Surrogate-model predictions

4H-SiC (P63mc), Ga on C's site next to Sr on Si's site
functional: ML-estimated HSE06
binding energy (positive if they attract) (Ga_C(-1) + Sr_Si(-2) → Ga_C–Sr_Si(-3)): -0.98 eV

alpha-aluminum(III) oxide, Re_Al-Cl_O complex
functional: ML-predicted HSE06
binding energy (positive if they attract) (Cl_O(+1) + Re_Al(-1) → Cl_O–Re_Al(0)): 1.19 eV

wurtzite aluminium nitride (P63mc, hexagonal), O_i-O_i complex
functional: ML-predicted HSE06
remark: shallow levels aren't counted
transition level above valence band (-2/-4): 4.35 eV

monoclinic zirconium(IV) oxide, Ti_Zr-P_Zr complex
functional: surrogate HSE06
remark: shallow levels aren't counted
transition level above valence band (-2/-4): 5.05 eV

monoclinic hafnium(IV) oxide, H_i-C_i complex
functional: ML-predicted HSE06
binding energy (positive if they attract) (C_i(+4) + H_i(+1) → C_i–H_i(+5)): -0.8 eV

alpha-gallium mononitride, Y_Ga-W_Ga complex
functional: estimated HSE06
binding energy (positive if they attract) (W_Ga(+3) + Y_Ga(0) → W_Ga–Y_Ga(+3)): 0.12 eV